Neural-network predictions for real and hypothetical materials (not first-principles results):

Within ML-DFT (r2SCAN), Ca6AuBi5 (C2/m) is found to have a dielectric loss factor ε″ at 633 nm wavelength of 10.7.